A fitted model's guesses for known or invented materials (not simulated directly)

* Cu2As/H-terminated diamond(001) Schottky junction: ML-r2SCAN with HSE06 band edges (remark: this method failed a lab check) hole barrier 0.29 eV
* MgRh/ZnO(000-1) Schottky junction: ML-r2SCAN with HSE06 band edges (remark: this method failed a lab check) hole barrier 2.41 eV
* MgRh/ZnO(10-10) Schottky junction: ML-r2SCAN with HSE06 band edges (remark: this method failed a lab check) hole barrier 2.60 eV
* VZn3/GaN(0001) Schottky junction: ML-r2SCAN with HSE06 band edges (remark: this method failed a lab check) hole barrier 2.32 eV
* NbNi3 on c-BN(001): ML-r2SCAN with HSE06 band edges (remark: this method failed a lab check) hole barrier 2.37 eV
* CuAl2 on Ge(111): ML-r2SCAN with HSE06 band edges (remark: this method failed a lab check) hole barrier 0.03 eV
* IrGa/AlGaAs2(110) Schottky junction: ML-r2SCAN with HSE06 band edges (remark: this method failed a lab check) hole barrier 0.85 eV
* RhGa/ZnS(001) Schottky junction: ML-r2SCAN with HSE06 band edges (remark: this method failed a lab check) hole barrier 1.89 eV
* VPt/InP(001) Schottky junction: ML-r2SCAN with HSE06 band edges (remark: this method failed a lab check) hole barrier 0.92 eV
* Na/N-terminated diamond(001) Schottky junction: ML-r2SCAN with HSE06 band edges (remark: this method failed a lab check) hole barrier 1.89 eV
* HfSn/GaSb(001) Schottky junction: ML-r2SCAN with HSE06 band edges (remark: this method failed a lab check) hole barrier 0.23 eV
* TaRu/GaN(10-10) Schottky junction: ML-r2SCAN with HSE06 band edges (remark: this method failed a lab check) hole barrier 2.45 eV